Estimates, from a fitted model

# ML-estimated static dielectric constant; ML-estimated formation enthalpy [eV/atom]; ML-estimated band gap [eV]; ML-estimated heat conductivity [W/(cm K)]; ML-estimated bulk modulus K [GPa]
CoEuO3: 19.8, -2.42, 1.3, 0.059, 177
BaTi0.71Sn0.29O3: 79, -3.19, 3.2, 0.0237, 147
triclinic CaNaO9V3 [P-1]: 8.9, -2.58, 2.8, 0.0214, 52
F2KO4SSc: 7.0, -2.81, 6.4, 0.0211, 36.0
O10Sb2Sr3Te: 14.2, -2.32, 3.8, 0.0124, 100
Ba2Ge6O21Pb2Te: 10.3, -1.82, 3.1, 0.0191, 76
AsCuHO4: 7.5, -1.22, 3.1, 0.0371, 54
Ba2CaGe2O7: 10.3, -2.78, 5.2, 0.0194, 81
O6SmSr2Ta: 26.9, -3.45, 4.4, 0.0210, 140
ZrPN2.92O0.08: 17.3, -1.24, 3.3, 0.083, 187
Ge2Ni2O7Zn: 9.7, -1.74, 3.7, 0.050, 182
Cl3O6Tm3W: 15.9, -3.09, 3.5, 0.0170, 108
H0.46PSe0.6O1.4: 6.0, -1.19, 3.9, 0.0214, 13.3
NaO6ScTe2: 11.6, -2.00, 4.2, 0.0154, 42.5
CaCu3O12Zr4: 45.4, -2.86, 2.1, 0.0285, 190
Ge3Na2PbSe9: 16.2, -0.56, 1.8, 0.0063, 24.1
Al0.98Fe0.02HO2: 8.6, -2.56, 4.9, 0.107, 139
HgAg4Se3: 20.2, -0.16, 0.62, 0.00250, 52
orthorhombic Gd2O18W5 [Pbcn]: 10.8, -2.55, 4.0, 0.0205, 69
BaTiGe3O9: 12.3, -2.46, 3.9, 0.0205, 101
Ru7PbO16: 23.5, -1.11, 0.27, 0.061, 223
AsK3O5Pb: 10.3, -1.73, 3.7, 0.0099, 32.9
MnZrNb2O8: 26.0, -3.00, 2.6, 0.0172, 155
DyGeO6Ta: 19.6, -3.02, 4.4, 0.0312, 176